ULi3Se2S6 (C2/m) by ML-HSE06 -> estimated band gap 1.72 eV
NaGeSbTe3 (P3m1) by ML-HSE06 -> estimated band gap 1.08 eV
Pb8AlCs5 (P2_1/c) by ML-HSE06 -> estimated band gap 0.88 eV
PbSr2O4 (Pbam) by an ML model of an optimally tuned hybrid with spin-orbit coupling -> estimated band gap 3.18 eV
CdBeGe2P4 (I-42m) by ML-HSE06 -> estimated band gap 0.75 eV
Sc2LiCsTe4 (R-3m) by ML-HSE06 -> estimated band gap 1.41 eV
CsUTlMoBr2Cl8 (P2221) by ML-HSE06 -> estimated band gap 2.76 eV
CaNaAsS4 (Cmcm) by ML-HSE06 -> estimated band gap 2.49 eV
MnCdMg2S4 (I-42m) by ML-DD-RSH-CAM with spin-orbit coupling -> estimated band gap 4.28 eV
Ba4SiTe2 (I-42d) by ML-HSE06 -> estimated band gap 1.14 eV
Ac2FrSbTe2 (P-3m1) by ML-HSE06+D3 -> estimated band gap 1.28 eV
RbCd6Sb4I3 (R3) by ML-G0W0 with spin-orbit coupling -> estimated band gap 1.48 eV